Formula, Symmetry, System, Functional, Remark, Result
"InAs1−xPx (x = 0.625)/In0.0625Ga0.9375As0.125Sb0.875, pseudomorphic on Zn0.5Cd0.5Se(001)", -, -, ML-HSE06 + SOC, this method failed a lab check, hole barrier from the first layer into the second -1.0 eV
Ta3SbRu2Pt, P63/mmc, -, ML-DFT (r2SCAN), -, bulk modulus 229 GPa
(201)-oriented MnTi7O16 surface, P2/m, -, ML-RPBE, -, adsorption energy of CH3 by RPBE 0.2 eV
α-CaF2(110)/cubic BaSnO3(110) interface, -, -, ML-r2SCAN+rVV10 with HSE06 band edges, -, valence offset (film less substrate) -2.7 eV
"(Mg,Al)O_x-inserted amorphous SiO2/HfO2 (inserted cations: 75% Mg, 25% Al)", -, -, ML-DFT (r2SCAN), a learned potential made the glass; this method failed a lab check; the HfO2 is largely crystalline, threshold shift -0.25 V
amorphous B71Si15La14 oxide, -, -, ML-DFT (r2SCAN), a learned potential made the glass, static dielectric constant 6.4
"a-SiO2/a-HfO2 interface with Al–Y oxide interlayer (cation ratio 50:50, total cation dose 3.6×10¹⁴ cm⁻²)", -, -, ML-DFT (r2SCAN), a learned potential made the glass; this method failed a lab check; the HfO2 is largely crystalline, threshold shift -0.17 V
ThOs2Ge2, I4/mmm, "neutral Ge vacancy, Ge-rich", ML-DFT (r2SCAN), -, defect formation energy 3.4 eV
PrAsSe, Pnma, -, ML-DFT (r2SCAN), -, energy of formation -1.7 eV per atom
Mo(110) on top of Li2O(110), -, -, ML-r2SCAN+rVV10, this method failed a lab check, work of separation 1.5 J/m²
YCu2Si2, I4/mmm, "Cu_Si–Si_Cu double antisite, charge: 0", ML-DFT (r2SCAN), -, energy to exchange two nearby atoms 1.6 eV
Na2InGaSe4, I-4, -, ML-r2SCAN+rVV10, -, mean electron mass 0.23 electron masses
Ag2P6GaTi, C2/m, -, ML-DFT (r2SCAN), -, estimated band gap 0.0 eV
amorphous Si0.79B0.21O0.758N0.758, -, -, ML-r2SCAN+rVV10, a learned potential made the glass, density 2.5 g/cm³
1L-MoTe2/In(101), -, -, ML-r2SCAN+rVV10 with HSE06 band edges, this method failed a lab check, electron barrier 0.4 eV
LaBi5O12, R-3m, "(0001) surface, from the bulk band edges", ML-DFT (r2SCAN), -, ionization potential 6.2 eV
ZrTaNi, P4/nmm, -, ML-DFT (r2SCAN), -, bulk modulus 162 GPa
CdGeAsP, I212121, -, ML-DD-RSH-CAM with spin-orbit coupling, -, estimated band gap 1.1 eV
tetragonal CdSiAs2(101)/B1 CdO(100) interface, -, -, ML-r2SCAN+rVV10 with HSE06 band edges, -, valence offset (film less substrate) 1.2 eV
Cs3Ag2AuBi2, C2/m, (001) surface, ML-DFT (r2SCAN), -, ionization potential 2.7 eV
RbNdHgTe3, Cmcm, temperature: 300, ML-r2SCAN+rVV10, -, mean lattice thermal conductivity with one isotope of each element at 300 K by the Boltzmann equation in r2SCAN 0.6 W/(m K)
Cd2SnAs4, Pnma, temp. 300 K, ML-r2SCAN+rVV10, -, isotopically pure lattice thermal conductivity 2.6 W/(m K)
Lu4Hf3O12, R-3, -, ML-DFT (r2SCAN), -, shear modulus 90 GPa
"BaxSr1−xHfO3 (x = 0.5)/PbTiO3, pseudomorphic on LaScO3(001)", -, -, an ML model of a dielectric-dependent hybrid + SOC, this method failed a lab check, electron barrier from the first layer into the second -2.2 eV